Surrogate-model predictions.

* a-Si₁₃.₉Y₁₃.₅Al₁₁.₂O₅₄.₇N₆.₈: ML-r2SCAN+rVV10 (remark: a learned potential made the glass) formation energy per atom -3.15 eV atom⁻¹
* amorphous Zn48Si42Hf10 oxynitride with 36% N: ML-r2SCAN+rVV10 (remark: a learned potential made the glass) formation energy per atom -1.88 eV atom⁻¹
* amorphous lead monoxide: ML-r2SCAN+rVV10 (remark: a learned potential made the glass) formation energy per atom -1.21 eV atom⁻¹
* a-B₃₁.₁Ba₉.₃Y₆O₃₀.₅N₂₃: ML-r2SCAN+rVV10 (remark: a learned potential made the glass) formation energy per atom -2.13 eV atom⁻¹
* a-Hf₂₇.₆Nb₄.₉O₆₇.₅: ML-r2SCAN+rVV10 (remark: a learned potential made the glass) formation energy per atom -3.60 eV atom⁻¹
* a-Ta₁₄.₅Hf₁₀.₂Zr₆.₂O₆₉.₁: ML-r2SCAN+rVV10 (remark: a learned potential made the glass) formation energy per atom -3.37 eV atom⁻¹
* a-Te₁₆.₈Ga₉.₉Bi₉.₉O₆₃.₄: ML-r2SCAN+rVV10 (remark: a learned potential made the glass) formation energy per atom -1.39 eV atom⁻¹
* amorphous Sn55In29Te8Al8 oxide: ML-r2SCAN+rVV10 (remark: a learned potential made the glass) formation energy per atom -1.85 eV atom⁻¹
* a-Si₂₈.₁Y₃Ge₂.₇O₆₆.₂: ML-r2SCAN+rVV10 (remark: a learned potential made the glass) formation energy per atom -2.93 eV atom⁻¹
* cobalt-lutetium-hafnium-phosphorus amorphous alloy (54 at.% Co, 21 at.% Lu, 12 at.% Hf and 13 at.% P): ML-r2SCAN (remark: a learned potential made the glass) formation energy per atom -0.38 eV atom⁻¹
* amorphous Mo oxynitride with 15% N: ML-r2SCAN+rVV10 (remark: a learned potential made the glass) formation energy per atom -2.09 eV atom⁻¹
* amorphous Al75Hf25 oxynitride with 46% N: ML-r2SCAN+rVV10 (remark: a learned potential made the glass) formation energy per atom -2.41 eV atom⁻¹